Surrogate-model predictions

P4/nmm SnO(001) on Fd-3m CoCr2O4(100); surrogate r2SCAN+rVV10; work of separation 0.94 J/m²
praseodymium hexaboride (111) with a titanium aluminide (001) overlayer; surrogate r2SCAN+rVV10; work of separation 3.5 J/m²
V<sub>3</sub>Ge(110) with a HfRu(100) overlayer; surrogate r2SCAN+rVV10; work of separation 5.38 J/m²
silver indium oxide (01-12) with a strontium indate (001) overlayer; surrogate r2SCAN+rVV10; work of separation 1.28 J/m²
LaMg(100) with a tantalum carbide (100) overlayer; surrogate r2SCAN+rVV10; work of separation 2.01 J/m²
corundum-type gallium oxide (11−20) with a lanthanum(111) overlayer; surrogate r2SCAN+rVV10 (remark: this method failed a lab check: a work of adhesion's change between two substrates); work of separation 3.21 J/m²
P63/mmc Mg(0001) on Cmc21 Ge2ON2(100); surrogate r2SCAN+rVV10 (remark: this method failed a lab check: work of separation); work of separation 3.06 J/m²
tantalum diboride (10-11) with a nickel(II) sulfide (10-11) overlayer; surrogate r2SCAN+rVV10; work of separation 2.12 J/m²